Estimates, from a fitted model

For each compound: ML-estimated bulk modulus B [GPa]; ML-estimated temperature of fusion [K]; ML-estimated Debye temperature θ_D [K]; ML-estimated thermal conductivity [W m⁻¹ K⁻¹]; ML-estimated atomic volume [Å³/atom]
PbS$_{0.2}$Se$_{0.8}$: 52 1300 167 1.42 28.2
EuFe$_{4}$Ga$_{3}$P$_{10}$Rb$_{10}$: 28.6 1200 209 1.46 28.5
platinum palladium rhodium carbide Pt$_{2.95}$Pd$_{0.05}$Rh$_{1.1}$C$_{1.8}$: 267 1500 284 24.2 12.49
NiN$_{2}$ (nickel pernitride): 208 1200 632 31.9 8.34
tin zirconium titanium oxide Sn$_{0.1}$Zr$_{0.9}$TiO$_{4}$: 177 2000 580 3.23 11.13
Ge$_{2}$LiMn$_{2}$Mo$_{2}$Ru$_{2}$: 176 1600 383 11.2 13.84
zirconium hafnium carbide Zr$_{0.6}$Hf$_{0.4}$C$_{0.96}$: 228 3700 629 32.9 13.01
orthorhombic Fe6Ge6Nd (Cmcm): 145 1400 434 3.01 14.34
Te2S: 18.9 640 161 1.58 29.5
Ag$_{3}$Ir$_{2}$KO$_{6}$ (#12): 106 1200 229 2.10 14.17
holmium chromium oxide Ho$_{3}$CrO$_{6}$: 169 2600 444 3.43 12.80
manganese platinum oxide MnPt$_{0.94}$O$_{0.06}$: 176 1900 317 35.2 14.41
CeSTe$_{2}$: 53 1500 205 12.0 27.5
Mo$_{5}$Pd$_{2}$Rh$_{4}$W$_{3}$ intermetallic: 275 1900 368 21.2 14.82
barium calcium platinum oxide Ba$_{2}$CaPt$_{3}$O$_{6}$: 95 1700 236 2.61 15.88
DySb5 (P6/mmm): 49.1 1000 196 8.6 28.8
Ni$_{2}$Mo$_{3}$C$_{0.95}$N$_{0.05}$: 320 1800 496 12.0 12.11
lanthanum manganese gallium oxide LaMn$_{0.87}$Ga$_{0.13}$O$_{3}$: 141 2000 427 3.87 12.13
Zn$_{0.74}$Fe$_{0.1764}$Cr$_{0.0036}$Mg$_{0.08}$Al$_{1.99}$O$_{4}$: 212 2000 752 7.7 9.57
YbSn$_{5}$Co intermetallic: 71 980 220 17.3 23.0
gallium boride GaB$_{3}$: 150 1300 737 33.4 9.65
H$_{2}$Mg$_{4}$O$_{9}$Si$_{2}$: 95 1600 707 5.9 9.53
EuIn5Ni: 61 1000 206 34.4 23.1
FeBrO: 32.6 1000 234 6.9 18.41
MgCa$_{2}$ intermetallic: 24.3 970 292 66 35.4
LaRh2Sn2: 104 1800 239 16.1 21.1
barium manganese oxide Ba$_{4}$Mn$_{3}$O$_{10}$: 112 1900 382 1.75 14.15
FFePSr: 76 1500 371 3.81 16.97
MnBr$_{2}$·2H$_{2}$O: 21.7 550 236 1.37 14.63
Cd7NiSe8: 53 1300 185 1.72 26.3
LiZnF3: 79 1000 464 3.65 10.26
Cr$_{4}$LiO$_{8}$Sb: 142 1800 507 3.08 10.86